Rough figures, taken from calculations and perturbed at random.

Evaluating the solute-vacancy binding energy (positive if they attract) for vacancy-mediated Ge diffusion on the Rh sublattice in fcc rhodium metal with approximate r2SCAN meta-GGA gives about 0.18 eV.
Note on vacancy-mediated Cu diffusion on the Nb sublattice in bcc niobium metal: solute-vacancy binding energy (positive if they attract) with approximate r2SCAN meta-GGA is 0.33 eV.
Applied to vacancy-mediated In diffusion on the Ru sublattice in hcp ruthenium metal, approximate r2SCAN meta-GGA gives the solute-vacancy binding energy (positive if they attract) as 0.59 eV.
Approximate r2SCAN meta-GGA | Al migration by the vacancy mechanism in Cu (Fm-3m, fcc, on Cu's site, paired with a vacancy of Cu) | solute-vacancy binding energy (positive if they attract) | about 0.09 eV
The entry for vacancy-mediated Si diffusion on the Mo sublattice in bcc molybdenum records the approximate r2SCAN meta-GGA solute-vacancy binding energy (positive if they attract) as about 0.3 eV.
Approximate r2SCAN meta-GGA | vacancy-mediated Nb diffusion on the W sublattice in bcc tungsten | solute-vacancy binding energy (positive if they attract) | about -0.09 eV
Within approximate r2SCAN meta-GGA, the solute-vacancy binding energy (positive if they attract) for vacancy-mediated Re diffusion on the Nb sublattice in bcc niobium metal comes to 0.2 eV.
The value we adopt for the approximate r2SCAN meta-GGA solute-vacancy binding energy (positive if they attract) of Zn migration by the vacancy mechanism in Al (Fm-3m, fcc, on Al's site, paired with a vacancy of Al) is 0.14 eV.
Question: For vacancy-mediated Cr diffusion on the Ti sublattice in hcp titanium, what is the solute-vacancy binding energy (positive if they attract) in approximate r2SCAN meta-GGA? Answer: about 0.13 eV.
Using approximate r2SCAN meta-GGA, we find that the solute-vacancy binding energy (positive if they attract) for vacancy-mediated Zr diffusion on the W sublattice in bcc tungsten is about 0.2 eV.
Entry for vacancy-mediated Cr diffusion on the Ta sublattice in bcc tantalum metal: approximate r2SCAN meta-GGA solute-vacancy binding energy (positive if they attract) = about 0.24 eV.
Entry for vacancy-mediated Zr diffusion on the Rh sublattice in fcc rhodium metal: approximate r2SCAN meta-GGA solute-vacancy binding energy (positive if they attract) = about 0.15 eV.
Approximate r2SCAN meta-GGA puts the solute-vacancy binding energy (positive if they attract) for In migration by the vacancy mechanism in Pt (Fm-3m, fcc, on Pt's site, paired with a vacancy of Pt) at 0.1 eV.
Evaluating the solute-vacancy binding energy (positive if they attract) for vacancy-mediated Sn diffusion on the Mo sublattice in bcc molybdenum with approximate r2SCAN meta-GGA gives about 0.7 eV.
The value we adopt for the approximate r2SCAN meta-GGA solute-vacancy binding energy (positive if they attract) of In migration by the vacancy mechanism in Rh (Fm-3m, fcc, on Rh's site, paired with a vacancy of Rh) is 0.25 eV.
The approximate r2SCAN meta-GGA result for the solute-vacancy binding energy (positive if they attract) of In migration by the vacancy mechanism in Ni (Fm-3m, fcc, on Ni's site, paired with a vacancy of Ni) is about 0.39 eV.
This section concerns vacancy-mediated Re diffusion on the Al sublattice in fcc aluminum (remark: The lowest form has the vacancy as far from the guest as the definition allows, so they may repel, and be kept together only by the definition), whose solute-vacancy binding energy (positive if they attract) in approximate r2SCAN meta-GGA is 0.02 eV.
For Ag migration by the vacancy mechanism in Au (Fm-3m, fcc, on Au's site, paired with a vacancy of Au), the approximate r2SCAN meta-GGA solute-vacancy binding energy (positive if they attract) is 0.00 eV.
